Estimates for ideal, clean interfaces

Compound	Method	Remark	Work of separation [J/m²]
film of body-centered cubic W(110) on L12 VRh3(100)	ML-r²SCAN+rVV10	-	6.37
Re(0001) bonded to NaTaO3(120) (orthorhombic perovskite type)	ML-r²SCAN+rVV10	this method failed a lab check: a work of adhesion's change between two substrates	1.21
Pm-3m ThRh3(110) on I4/mcm Ta2Ni(110)	ML-r²SCAN+rVV10	-	5.82
R32 Ni3S2(10-11) on Fm-3m Au(110)	ML-r²SCAN+rVV10	-	1.55
Fd-3m LuIr2(110) on Fm-3m TaC(100)	ML-r²SCAN+rVV10	-	3.34
film of orthorhombic ZrGeTe4(010) on orthorhombic LaRhO3(001)	ML-r²SCAN+rVV10	-	0.72
film of hexagonal MoTe2(0001) on cubic NaF(100)	ML-r²SCAN+rVV10	-	0.25
film of cubic LuMg(100) on tetragonal Hf2Si(211)	ML-r²SCAN+rVV10	-	2.7
film of palmierite-type Sr3V2O8(01-12) on cubic GaN(110)	ML-r²SCAN+rVV10	-	1.28
film of hexagonal Nb5N6(0001) on MgCu2-type YNi2(111)	ML-r²SCAN+rVV10	-	4.53
film of α-CaF2(110) on monoclinic Ba2TiO4(10-1)	ML-r²SCAN+rVV10	-	0.97
La(001) bonded to CaZrO3(001) (orthorhombic perovskite type)	ML-r²SCAN+rVV10	this method failed a lab check: a work of adhesion's change between two substrates	1.37
film of trigonal La2O2S(01-11) on tetragonal ZnF2(100)	ML-r²SCAN+rVV10	-	0.83
film of tetragonal CoPt(001) on orthorhombic SrN6(001)	ML-r²SCAN+rVV10	this method failed a lab check: work of separation	1.33
film of hexagonal WC(10-11) on hexagonal Zn(0001)	ML-r²SCAN+rVV10	-	2.8
Pm-3m YZn(111) on Fm-3m ScS(100)	ML-r²SCAN+rVV10	-	1.29
film of hexagonal TiB2(10-12) on body-centered cubic Nb(110)	ML-r²SCAN+rVV10	-	5.07
film of α-Co2Si(001) on tetragonal NbP(001)	ML-r²SCAN+rVV10	-	4.14
film of face-centered cubic Al(110) on tetragonal LaCuOSe(102)	ML-r²SCAN+rVV10	this method failed a lab check: work of separation	1.2
Bi(0001) bonded to N-terminated MoN(11−20) (δ-MoN type)	ML-r²SCAN+rVV10	this method has passed no lab check, and failed one on pairs that react	0.52
Pnma YCuS2(001) on I-42d CuPN2(100)	ML-r²SCAN+rVV10	-	0.94
film of fcc Cu(110) on orthorhombic NiGe(001)	ML-r²SCAN+rVV10	-	3.01
I4/mmm MoSi2(110) on Pm-3n Nb3Te(100)	ML-r²SCAN+rVV10	-	3.47
film of hexagonal NiSb(10-10) on 3C-Ag(111)	ML-r²SCAN+rVV10	-	1.38